Output of a DFT surrogate for materials that may not exist (not simulated directly).

According to ML-r2SCAN, CeAl2 (cerium dialuminide) (I4_1/amd, tetragonal) has an elastic constant (C11) of 125 GPa.
According to ML-r2SCAN+rVV10, C9H8MnO6 (P2_1, monoclinic) has an elastic constant (C11) of 45 GPa.
According to ML-r2SCAN, Pd2AsTe (P2_1/c, monoclinic) has an elastic constant (C11) of 132 GPa.
According to ML-r2SCAN, CaYMg2Ni8 (R3m) has an elastic constant (C11) of 203 GPa.
At the ML-r2SCAN level, Y2Mg3Pd2 (C2/m, monoclinic) shows an elastic constant (C11) of 92 GPa.
At the ML-r2SCAN+U level, Ra4Mn3O10 (Cmce, orthorhombic) shows an elastic constant (C11) of 177 GPa.
At the ML-r2SCAN+rVV10 level, ordered TlYTe1.5Se0.5 (P3m1, trigonal) shows an elastic constant (C11) of 67 GPa.
According to ML-r2SCAN, AgIn2Zn (Amm2, orthorhombic) has an elastic constant (C11) of 85 GPa.
According to ML-r2SCAN+rVV10, Sr4SnSe5 (C2/m, monoclinic) has an elastic constant (C11) of 86 GPa.
According to ML-r2SCAN+rVV10, Ni2TeS3 (R-3m) has an elastic constant (C11) of 132 GPa.
At the ML-r2SCAN level, SbPdPt2Au12 (P-62m, hexagonal) shows an elastic constant (C11) of 193 GPa.
According to ML-r2SCAN, Y3MgAu2 (P4/mmm, tetragonal) has an elastic constant (C11) of 100 GPa.